# Values estimated by a neural network

Task: estimate the ML-r2SCAN with HSE06 band edges result for HfAl3 on Ga2AsP(001) (remark: this method failed a lab check).
Answer: electron barrier 0.88 eV

Q: What does ML-DFT (r2SCAN) give for (Y,Eu)O_x-inserted amorphous SiO2/HfO2 (inserted cations: 75% Y, 25% Eu) (remark: a learned potential made the glass; this method failed a lab check; the HfO2 is largely crystalline)?
A: The threshold shift is -0.406 V.

Task: estimate the ML-r2SCAN+D4 result for La3TeRh3O12 [P21].
Answer: predicted band gap 0.92 eV

Q: What does ML-DFT (r2SCAN) give for the (0001) surface of Rh2AlSi2 [P-3m1]?
A: The surface energy is 1.33 J/m².

Q: What does ML-r2SCAN+rVV10 give for the (010) facet of Sr-Y-Cu-Ir compound Sr2Y2Cu7Ir [P21/m]?
A: The surface energy is 1.17 J/m².

Task: estimate the ML-r2SCAN with HSE06 band edges result for ZrOs on O-terminated diamond(111) (remark: this method failed a lab check).
Answer: electron barrier 4.04 eV

Q: What does ML-DFT (r2SCAN) give for YRhB (yttrium rhodium boride) [I41/acd]?
A: The formation energy is -0.73 eV per atom.

Q: What does ML-r2SCAN+rVV10 with HSE06 band edges give for S on the Te site in Bi3SbTe6 [R-3m] (remark: further charges may be stable)?
A: The transition level above valence band (0/-1) is 0.97 eV.

Q: What does ML-r2SCAN with HSE06 band edges give for N on the O site in orthorhombic scandium tungstate (remark: further charges may be stable)?
A: The transition level above valence band (0/-1) is 2.58 eV.

Q: What does ML-DFT (r2SCAN) give for ZrZnAlGe [Pmmm]?
A: The predicted band gap is 0.00 eV.

Q: What does ML-hybrid DFT (HSE06) give for Te on the Bi site in pentabismuth heptaoxide nitrate (Bi5O7(NO3)) [P21/c] (remark: further charges may be stable)?
A: The transition level above valence band (+1/0) is 2.94 eV.

Task: estimate the ML-DFT (r2SCAN) result for SbF3 [Pnma].
Answer: static dielectric constant 14.8

Q: What does ML-r2SCAN+rVV10 with HSE06 band edges give for Cmcm ZrSi2(001) deposited on I4/mmm Bi2O2Se(103) (remark: this method failed a lab check)?
A: The electron barrier is -0.52 eV.

Q: What does ML-r2SCAN+rVV10 give for the (101) surface of K3Th4Ir10Si10 [I4/mmm]?
A: The surface energy is 1.40 J/m².

Task: estimate the ML-DFT (r2SCAN) result for Mg3Al5Ni41P14 (magnesium aluminum nickel phosphide) [P4/mmm].
Answer: bulk modulus 195 GPa

Q: What does ML-r2SCAN with hybrid band edges give for the a-Hf0.7Ge0.3O2/WS2 monolayer insulator-semiconductor interface (remark: a learned potential made the glass; this method failed a lab check)?
A: The electron barrier is 1.45 eV.

Q: What does ML-DFT (r2SCAN) give for the (001) surface of CaAuGa6 [P4/mmm]?
A: The work function is 3.68 eV.

Task: estimate the ML-hybrid DFT (HSE06) result for the (11-20) facet of cesium nickel tribromide (CsNiBr3) [P63/mmc] (from the bulk band edges).
Answer: ionization potential 6.92 eV

Task: estimate the ML-r2SCAN with HSE06 band edges result for Mg at an interstitial site in TeO2F2 [P21/c] (under the most favorable growth conditions for the defect) (remark: further charges may be stable).
Answer: formation energy with Fermi level in mid gap 0.81 eV

Task: estimate the ML-DD-r2SCANH with spin-orbit coupling result for MoRh12Se10SI3 [P-1].
Answer: predicted band gap 0.57 eV

Task: estimate the ML-r2SCAN+rVV10 result for Rh(111) bonded to C54-structured TiSi2(111) (remark: this method failed a lab check).
Answer: work of separation 4.63 J/m²

Task: estimate the ML-r2SCAN+rVV10 result for P63/mmc Re(0001) on a Pm-3m SrTiO3(110) substrate (remark: this method failed a lab check).
Answer: work of separation 1.63 J/m²

Q: What does an ML model of the study of a defect (r2SCAN, against HSE06's band edges) give for interstitial Cu in Ba2CaO3 [P-3m1] (remark: further charges may be stable)?
A: The defect's formation energy in mid-gap, under the growth that favours it is 1.75 eV.

Q: What does an ML model of the study of a defect (r2SCAN, against HSE06's band edges, with one trapped carrier's self-interaction removed) give for Nd on Li's site in KLiZrS3 [P21/m] (remark: further charges may be stable)?
A: The defect's formation energy in mid-gap, under the growth that favours it is 0.10 eV.